crystal; method; remark; modulus of elasticity [GPa]
amorphous 75SiO2–16.1Al2O3–6ZnO–3Nb2O5 (mol%); ML-r2SCAN+rVV10; a learned potential made the glass; 74